According to ML-r2SCAN+rVV10, BaCO3(001) deposited on rhombohedral Al2O3(01-12) (remark: this method failed a lab check) has a work of separation of 1.0 J/m². According to ML-r2SCAN+rVV10, YB4(100) deposited on LuS(100) (remark: this method failed a lab check) has a work of separation of 2.0 J/m². At the ML-r2SCAN+rVV10 level, PdSi(011) deposited on Au(111), fit 2 (remark: this method failed a lab check) shows a work of separation of 2.3 J/m². According to ML-r2SCAN+rVV10, VFeSb(110) deposited on Ta3B2(100) (remark: this method failed a lab check) has a work of separation of 4.3 J/m². At the ML-r2SCAN+rVV10 level, BiFeO3(11-20) deposited on BP(110) (remark: this method failed a lab check) shows a work of separation of 2.5 J/m². At the ML-r2SCAN+rVV10 level, Pt(100) deposited on orthorhombic TaGe2(111) (remark: this method failed a lab check) shows a work of separation of 4.3 J/m². According to ML-r2SCAN+rVV10, Cmcm HfSi2(001) on Pa-3 ZnSe2(100) (remark: this method failed a lab check) has a work of separation of 1.3 J/m². According to ML-r2SCAN+rVV10, PtO2(100) deposited on CsHgF3(110) (remark: this method failed a lab check) has a work of separation of 1.5 J/m². At the ML-r2SCAN+rVV10 level, SnTe(110) deposited on SrTiO3(100) (remark: this method failed a lab check) shows a work of separation of 0.5 J/m². At the ML-r2SCAN+rVV10 level, CdZnTe2(100) [zincblende (110)] deposited on 4H SiC(10-10) (remark: this method failed a lab check) shows a work of separation of 1.5 J/m². At the ML-r2SCAN+rVV10 level, R-3 ZnPdF6(01-12) on R-3m SrCN2(11-20) (remark: this method failed a lab check) shows a work of separation of 1.0 J/m². According to ML-r2SCAN+rVV10, Cu2S(100) deposited on Ge(111) (remark: this method failed a lab check) has a work of separation of 1.2 J/m².